{"compound": "Fe2As2O7", "space_group": "C2/c", "method": "ML-r²SCAN+U shifted to the HSE06 gap", "long-wavelength refractive-index anisotropy": 0.039}
{"compound": "triclinic AlCu₃GeS₅", "space_group": "P1", "method": "ML-r²SCAN shifted to the HSE06 gap", "long-wavelength refractive-index anisotropy": 0.051}
{"compound": "triclinic Cu₃CoGd₄Cs₄O₁₂", "space_group": "P1", "method": "ML-r²SCAN+U shifted to the HSE06 gap", "long-wavelength refractive-index anisotropy": 0.189}
{"compound": "trigonal NpK₂TlO₅", "space_group": "P-3", "method": "ML-r²SCAN shifted to the HSE06 gap+SOC", "long-wavelength refractive-index anisotropy": 0.057}
{"compound": "monoclinic BiYLi₂Se₄", "space_group": "P2/m", "method": "ML-r²SCAN shifted to the HSE06 gap+SOC", "long-wavelength refractive-index anisotropy": 0.209}
{"compound": "monoclinic Pb₁₀H₈Cl₂I₂N₂Pd", "space_group": "P2₁/c", "method": "ML-r²SCAN+rVV10 shifted to the HSE06 gap", "long-wavelength refractive-index anisotropy": 0.127}
{"compound": "orthorhombic GeMo₂O₄F₂", "space_group": "Pnma", "method": "ML-r²SCAN+U shifted to the HSE06 gap", "long-wavelength refractive-index anisotropy": 0.069}
{"compound": "orthorhombic ZnAs₂", "space_group": "Pna2₁", "method": "ML-r²SCAN+rVV10 shifted to the HSE06 gap", "long-wavelength refractive-index anisotropy": 0.109}